Compound	Symmetry	Case	Functional	Remark	Result
Li2CdSiSe2Te2	C2	-	ML-DFT-r2SCAN	without LO-TO splitting	highest optical phonon frequency at Γ 432 cm-1
YRh	Cmcm	-	ML-DFT-r2SCAN	-	plasma energy ħω_p 2.78 eV
amorphous Ga19Sb18Se37Te26	-	-	ML-r2SCAN+D3	a learned potential made the glass	energy of formation (E<sub>form</sub>) -0.28 eV atom⁻¹
Hf<sub>9</sub>Zr<sub>3</sub>Co<sub>10</sub>P<sub>4</sub>Pd<sub>2</sub>	Cmmm	-	ML-DFT-r2SCAN	-	predicted band gap 0.00 eV
Hf<sub>2</sub>WC<sub>3</sub>	P-3m1	-	ML-DFT-r2SCAN	-	plasma energy ħω_p 3.97 eV
TaNb<sub>2</sub>Rh<sub>15</sub>Se<sub>2</sub>O	Pm	-	ML-DFT-r2SCAN	-	bulk modulus B 192 GPa
Pd in the Al matrix (T = 500 K)	-	-	ML-DFT-r2SCAN	-	grain-boundary segregation free energy ΔG<sub>seg</sub> -0.38 eV
Ru	Fm-3m	chromium dissolved at low concentration	ML-DFT-r2SCAN	-	solution enthalpy referenced to the pure solute element -0.02 eV
BaB<sub>2</sub>NiO<sub>5</sub>	Immm	-	ML-DFT-HSE06	-	high-frequency dielectric constant ε<sub>∞</sub> 3.14
Sr<sub>6</sub>ZnFe<sub>2</sub>CN<sub>2</sub>	P2<sub>1</sub>/m	-	ML-r2SCAN+rVV10	-	bulk modulus B 39.5 GPa
In<sub>2</sub>GeSe<sub>5</sub>	Cmce	-	ML-r2SCAN+rVV10	-	isotropic average of the lattice thermal conductivity tensor at 300 K without isotopic disorder (phonon Boltzmann equation, r2SCAN meta-GGA) 1.19 W/(m·K)
Rh<sub>4</sub>Si	P6<sub>3</sub>/mmc	-	ML-DFT-r2SCAN	-	predicted band gap 0.00 eV
CaGeSb<sub>6</sub>I<sub>4</sub>	P-1	-	ML-r2SCAN+rVV10	-	bulk modulus B 17.8 GPa
GaS	P6<sub>3</sub>/mmc	fluorine substituting for sulfur	ML-DFT-HSE06	further charges may be stable	(0/1-) acceptor level above the valence band 1.40 eV
Au(001)/MoO<sub>3</sub>(100) (molybdite type) interface	-	-	ML-r2SCAN+rVV10 with HSE06 band edges	-	Φ<sub>Bn</sub> 0.41 eV
NbCo2Ru	R-3m	-	ML-DFT-r2SCAN	-	plasma energy ħω_p 3.25 eV
NaPbTe	P-3m1	-	ML-DFT-r2SCAN	-	shear modulus 8.6 GPa
film of TiN on a-HfO<sub>2</sub>	-	-	ML-DFT-r2SCAN	a learned potential made the glass	W<sub>sep</sub> (unrelaxed) 2.20 J/m²
Cs<sub>2</sub>LiVS<sub>4</sub> (011) surface	Fddd	-	ML-DFT-r2SCAN	-	ionization potential (IP) 4.69 eV
Si3Hf on amorphous HfO2	-	-	ML-DFT-r2SCAN	a learned potential made the glass; this method failed a lab check	Φ<sub>m</sub>,eff 3.81 eV
Ra3PrLuIn2O9	Cm	-	ML-DFT-r2SCAN	-	r2SCAN electronic dielectric constant 4.26
K<sub>4</sub>Zr<sub>5</sub>Cu<sub>6</sub>Se<sub>6</sub>S<sub>9</sub>	Pm	neutral zirconium vacancy, Zr-rich	ML-r2SCAN+rVV10	-	energy of formation 6.01 eV
V<sub>4</sub>Si<sub>3</sub>As<sub>5</sub> (001) surface	P-42m	-	ML-DFT-r2SCAN	-	adsorption energy of OH calculated with the r²SCAN functional 0.18 eV
NiV<sub>2</sub>Te<sub>5</sub>	Cmcm	-	ML-r2SCAN+rVV10	-	predicted band gap 0.00 eV
Sr4SnSi3	Pmm2	-	ML-DFT-r2SCAN	-	shear modulus 30.6 GPa
TiN(100)/ML GaSe	-	-	ML-r2SCAN+rVV10	-	W<sub>ad</sub> (unrelaxed) 0.59 J/m²
Ag<sub>2</sub>CdSnCl<sub>6</sub>	R3	-	ML-r2SCAN+rVV10	-	m<sub>h</sub>* 1.99 m₀
bilayer LuOI	-	-	ML-r2SCAN+rVV10	this method failed a lab check	work of separation 0.265 J/m²
Na4AlGaAg2P4	Pm	temperature: 300	ML-DFT-r2SCAN	-	isotropic average of the lattice thermal conductivity tensor at 300 K without isotopic disorder (phonon Boltzmann equation, r2SCAN meta-GGA) 1.10 W/(m·K)
SrNbF<sub>5</sub> (010) surface	P2<sub>1</sub>/c	from the bulk band edges	ML-DFT-HSE06	-	ionization potential (IP) 4.88 eV
LiTlSrO<sub>3</sub>	P2<sub>1</sub>/m	at 300 K	ML-r2SCAN+U	-	κ<sub>L</sub> (isotopically pure) 3.07 W/(m·K)
a-SnAsSe (atomic ratio Sn:As:Se = 8:62:30)	-	-	ML-r2SCAN with HSE06's shift	a learned potential made the glass; this method failed a lab check	predicted Tauc gap 0.84 eV